ML-r2SCAN+rVV10 with HSE06 band edges gives orthorhombic RuGa$_2$(010) contacted by delafossite PtCoO$_2$(01-12) (remark: this method failed a lab check) a Φ$_{Bn}$ of 0.8 eV.
ML-r2SCAN+rVV10 with HSE06 band edges gives tetragonal LiOH(001) contacted by face-centered cubic Al(110) (remark: this method failed a lab check) a Φ$_{Bn}$ of 1.8 eV.
ML-r2SCAN+rVV10 with HSE06 band edges gives Fm-3m Au(100) on Fd-3m ZnAl2O4(110) (remark: this method failed a lab check) a Φ$_{Bn}$ of 2.7 eV.
ML-r2SCAN+rVV10 with HSE06 band edges gives hexagonal InN(10-10) contacted by Pu2C3-type Y$_2$C$_3$(100) (remark: this method failed a lab check) a Φ$_{Bn}$ of -0.9 eV.
ML-r2SCAN+rVV10 with HSE06 band edges predicts that tetragonal Zr$_3$GeO$_8$(001) contacted by cubic TmAu(100) (remark: this method failed a lab check; 4f levels left out) has a Φ$_{Bn}$ of 1.0 eV.
ML-r2SCAN+rVV10 with HSE06 band edges predicts that P42/mnm RuO2(101) on Fm-3m LiCl(100) (remark: this method failed a lab check) has a Φ$_{Bn}$ of 4.8 eV.
ML-r2SCAN+rVV10 with HSE06 band edges predicts that rhombohedral RbSmO$_2$(10-14) contacted by hexagonal TaB$_2$(10-11), lattice match 3 (remark: this method failed a lab check; 4f levels left out) has a Φ$_{Bn}$ of 1.8 eV.
ML-r2SCAN+rVV10 with HSE06 band edges gives orthorhombic perovskite NdScO$_3$(110) contacted by 3C-Ag(111) (remark: this method failed a lab check; 4f levels left out) a Φ$_{Bn}$ of 3.1 eV.
ML-r2SCAN+rVV10 with HSE06 band edges predicts that orthorhombic Bi$_2$MoO$_6$(100) contacted by monoclinic Ni$_3$Sn$_4$(001) (remark: this method failed a lab check) has a Φ$_{Bn}$ of 0.2 eV.
ML-r2SCAN+rVV10 with HSE06 band edges predicts that cubic CuBr(110) contacted by body-centered cubic Nb(110) (remark: this method failed a lab check) has a Φ$_{Bn}$ of 0.9 eV.
ML-r2SCAN+rVV10 with HSE06 band edges predicts that hexagonal Si$_3$N$_4$(10-10) contacted by orthorhombic NiGe(001), lattice match 2 (remark: this method failed a lab check) has a Φ$_{Bn}$ of 3.9 eV.
ML-r2SCAN+rVV10 with HSE06 band edges predicts that monoclinic YNbO$_4$(22-1) contacted by cubic TmMg(110) (remark: this method failed a lab check; 4f levels left out) has a Φ$_{Bn}$ of 0.6 eV.
ML-r2SCAN+rVV10 with HSE06 band edges predicts that Fd-3m ZrW2(111) on P63/mmc MnTe(0001) (remark: this method failed a lab check) has a Φ$_{Bn}$ of 0.9 eV.
ML-r2SCAN+rVV10 with HSE06 band edges gives cubic SrS(100) contacted by CsCl-type TiRe(100) (remark: this method failed a lab check) a Φ$_{Bn}$ of 0.5 eV.
ML-r2SCAN+rVV10 with HSE06 band edges gives Pm-3m YZn(110) on I41/a BaWO4(001) (remark: this method failed a lab check) a Φ$_{Bn}$ of 0.9 eV.
ML-r2SCAN+rVV10 with HSE06 band edges gives orthorhombic In$_4$Te$_3$(010) contacted by tetragonal FePd(100) (remark: this method failed a lab check) a Φ$_{Bn}$ of 0.1 eV.
ML-r2SCAN+rVV10 with HSE06 band edges predicts that tetragonal PbClF(001) contacted by orthorhombic FeAl$_6$(100), lattice match 2 (remark: this method failed a lab check) has a Φ$_{Bn}$ of 0.5 eV.
ML-r2SCAN+rVV10 with HSE06 band edges predicts that cubic Li$_2$AgSb(110) contacted by tetragonal TiAl$_3$(001) (remark: this method failed a lab check) has a Φ$_{Bn}$ of 0.7 eV.
ML-r2SCAN+rVV10 with HSE06 band edges gives tetragonal GeO$_2$(101) contacted by orthorhombic Pd$_2$B(101), lattice match 2 (remark: this method failed a lab check) a Φ$_{Bn}$ of 0.7 eV.
ML-r2SCAN+rVV10 with HSE06 band edges gives cubic SrS(100) contacted by tetragonal NbAs(103) (remark: this method failed a lab check) a Φ$_{Bn}$ of 1.8 eV.
ML-r2SCAN+rVV10 with HSE06 band edges predicts that Pm-3m ScAl3(111) on I41/amd BaCu2O2(100) (remark: this method failed a lab check) has a Φ$_{Bn}$ of 0.7 eV.
ML-r2SCAN+rVV10 with HSE06 band edges predicts that orthorhombic Ca$_2$SnO$_4$(010) contacted by monoclinic MoTe$_2$(001) (remark: this method failed a lab check) has a Φ$_{Bn}$ of 2.1 eV.
ML-r2SCAN+rVV10 with HSE06 band edges predicts that rhombohedral NaHF$_2$(01-12) contacted by full-Heusler Co$_2$FeAl(110) (remark: this method failed a lab check) has a Φ$_{Bn}$ of 3.2 eV.
ML-r2SCAN+rVV10 with HSE06 band edges gives P63/mmc Re(10-10) on Pnma YScO3(001) (remark: this method failed a lab check) a Φ$_{Bn}$ of 2.8 eV.
ML-r2SCAN+rVV10 with HSE06 band edges gives Pm-3m LuMg(110) on Pnma GeSe(001), fit 4 (remark: this method failed a lab check) a Φ$_{Bn}$ of 0.7 eV.
ML-r2SCAN+rVV10 with HSE06 band edges gives cubic GaAs(110) contacted by hexagonal WN(10-10) (remark: this method failed a lab check) a Φ$_{Bn}$ of 0.7 eV.
ML-r2SCAN+rVV10 with HSE06 band edges predicts that I4/mmm In(110) on Cmcm AgCuS(010) (remark: this method failed a lab check) has a Φ$_{Bn}$ of 0.5 eV.
ML-r2SCAN+rVV10 with HSE06 band edges gives tetragonal AgLaOS(001) contacted by tetragonal Pt$_2$Si(100), lattice match 3 (remark: this method failed a lab check) a Φ$_{Bn}$ of 1.9 eV.
ML-r2SCAN+rVV10 with HSE06 band edges gives CrVO4-type InVO$_4$(010) contacted by tetragonal TiAl$_3$(101) (remark: this method failed a lab check) a Φ$_{Bn}$ of 0.9 eV.
ML-r2SCAN+rVV10 with HSE06 band edges gives chalcopyrite CuBS$_2$(110) contacted by fcc Cu(111) (remark: this method failed a lab check) a Φ$_{Bn}$ of 1.3 eV.
ML-r2SCAN+rVV10 with HSE06 band edges predicts that monoclinic Pb$_2$O$_3$(10-1) contacted by TaN(10-10) (P-6m2) (remark: this method failed a lab check) has a Φ$_{Bn}$ of 0.2 eV.
ML-r2SCAN+rVV10 with HSE06 band edges gives Nowotny–Juza LiZnP(110) contacted by cubic Ta$_3$Al$_2$C(110) (remark: this method failed a lab check) a Φ$_{Bn}$ of 0.8 eV.